At the ML model of a dielectric-dependent hybrid + SOC level, the interface of β-In0.5Ga1.5O3 with β-Al0.5Ga1.5O3, strained to β-AlGaO3 (−201) (remark: this method failed a lab check) shows a CBO (β-Al0.5Ga1.5O3 − β-In0.5Ga1.5O3) of 0.65 eV.
At the ML-r2SCAN+rVV10 level, a film of AgMg(110) on SiO2(101) (α-cristobalite type) (remark: this method failed a lab check) shows a W_sep of 0.25 J/m².
According to ML-DFT-r2SCAN, LaCu2 deposited on GaSb(110) has an interface energy per unit area of -1.01 J/m².
At the ML-r2SCAN+rVV10 level, monoclinic C10H11CoBrO8 (space group No. 4) shows a conduction-band effective mass of 17.5 m0.
At the ML-DFT-r2SCAN level, monoclinic Al6Y4O15 (space group No. 8) shows an ion-clamped dielectric constant of 3.44.
At the ML-r2SCAN+rVV10 level, monoclinic PuBi2Cs2S6 (space group No. 12) shows a conduction-band effective mass of 20.6 m0.
According to ML-DFT-r2SCAN, tetragonal Ga2ZnCo3 (space group No. 123) has a compression modulus of 159 GPa.
According to ML-r2SCAN+rVV10 with HSE06 band edges, antisite Hg on the Sm sublattice in cubic HgSm2Se4 (space group No. 227) (remark: further charges may be stable; 4f levels left out) has a trap level Et − Ev (0/-) of 0.23 eV.
According to ML-DFT-r2SCAN, BeCu on InP(110) has an interface energy per unit area of 1.17 J/m².
According to ML-DFT-HSE06, La20ScSn3S16 (space group P4mm) has a predicted VBM–CBM gap of 0.00 eV.
According to ML-r2SCAN+rVV10, amorphous Si63W30Pb4Mg3 oxynitride with 16% N (remark: a learned potential made the glass) has a modulus of elasticity of 66 GPa.
According to ML-DFT-HSE06, monoclinic Ga2YBa3O8 (space group No. 12) has an ion-clamped dielectric constant of 3.59.
According to ML-DFT-r2SCAN, NiPd deposited on a-ZrO2, interfacial oxygen 2 nm⁻² (remark: a learned potential made the glass; this method failed a lab check) has a Φm,eff of 4.96 eV.
At the ML-DFT-r2SCAN level, PtGa2 deposited on H-terminated diamond(110) shows an interface energy per unit area of 0.12 J/m².
According to ML-r2SCAN+rVV10, monoclinic CdCO3·H2O (space group No. 15) has an effective hole mass of 4.7 m0.
According to ML-DFT-r2SCAN, Ni2ZnGeS4 (space group I-4) (at 300 K) has a κL (isotopically pure) of 8.3 W/(m K).